# Approximate values from a learned model for possibly hypothetical materials (not first-principles results)

tetragonal Ca2MgSbN in P4/mmm by ML-r2SCAN meta-GGA → cohesive energy E_c including the spin-orbit interaction 3.72 eV atom⁻¹
rhombohedral Zn4TlP3 in R-3m by ML-r²SCAN+rVV10 → cohesive energy E_c including the spin-orbit interaction 2.56 eV atom⁻¹
orthorhombic LaRh2ScAs in Imm2 by ML-r2SCAN meta-GGA → cohesive energy E_c including the spin-orbit interaction 5.29 eV atom⁻¹
tetragonal SrCo2Sb2 in I4/mmm by ML-r2SCAN meta-GGA → cohesive energy E_c including the spin-orbit interaction 3.57 eV atom⁻¹
Ir3PdRh12 in P4/mmm by ML-r2SCAN meta-GGA → cohesive energy E_c including the spin-orbit interaction 5.37 eV atom⁻¹
Pt3Au2 in R-3m by ML-r2SCAN meta-GGA → cohesive energy E_c including the spin-orbit interaction 4.50 eV atom⁻¹
cubic NbCrGa4 in I-43m by ML-r2SCAN meta-GGA → cohesive energy E_c including the spin-orbit interaction 3.65 eV atom⁻¹
WPt2 in Immm by ML-r2SCAN meta-GGA → cohesive energy E_c including the spin-orbit interaction 6.30 eV atom⁻¹
orthorhombic ZnCoGeIrPd12 in Fmmm by ML-r2SCAN meta-GGA → cohesive energy E_c including the spin-orbit interaction 4.25 eV atom⁻¹
orthorhombic Sr3Al2In2Cu2Pd2 in Pmmm by ML-r²SCAN+rVV10 → cohesive energy E_c including the spin-orbit interaction 3.66 eV atom⁻¹
tetragonal Nb5MgB2 in I4/mcm by ML-r2SCAN meta-GGA → cohesive energy E_c including the spin-orbit interaction 6.02 eV atom⁻¹
MgPb in Cmce by ML-r2SCAN meta-GGA → cohesive energy E_c including the spin-orbit interaction 1.94 eV atom⁻¹
triclinic Sr3HoGe2Pt8Au in P1 by ML-r2SCAN meta-GGA → cohesive energy E_c including the spin-orbit interaction 4.99 eV atom⁻¹
orthorhombic RaZnOSe in Cmcm by ML-r2SCAN meta-GGA → cohesive energy E_c including the spin-orbit interaction 3.98 eV atom⁻¹
monoclinic K4TeO5 in C2/c by ML-r2SCAN meta-GGA → cohesive energy E_c including the spin-orbit interaction 3.54 eV atom⁻¹
SrAu3Sb2 in P-1 by ML-r²SCAN+rVV10 → cohesive energy E_c including the spin-orbit interaction 3.63 eV atom⁻¹
tetragonal CsRbSrF4 in I4mm by ML-r2SCAN meta-GGA → cohesive energy E_c including the spin-orbit interaction 4.40 eV atom⁻¹
orthorhombic Mg3Hf2Sr3 in Pmmm by ML-r2SCAN meta-GGA → cohesive energy E_c including the spin-orbit interaction 2.68 eV atom⁻¹
tetragonal LaCu4Sn6 in I-42m by ML-r2SCAN meta-GGA → cohesive energy E_c including the spin-orbit interaction 3.53 eV atom⁻¹
BaCaCdAs2 in Cmc21 by ML-r²SCAN+rVV10 → cohesive energy E_c including the spin-orbit interaction 3.58 eV atom⁻¹
KCuCrTe2Se in P21/m by ML-r²SCAN+rVV10 → cohesive energy E_c including the spin-orbit interaction 3.29 eV atom⁻¹
tetragonal Cs2ReH2F4 in I4/mmm by ML-r²SCAN+rVV10 → cohesive energy E_c including the spin-orbit interaction 3.97 eV atom⁻¹
rhombohedral Y4MgIr3 in R-3m by ML-r2SCAN meta-GGA → cohesive energy E_c including the spin-orbit interaction 5.42 eV atom⁻¹
monoclinic Tl2Cu2HgTe4 in C2/m by ML-r²SCAN+rVV10 → cohesive energy E_c including the spin-orbit interaction 2.57 eV atom⁻¹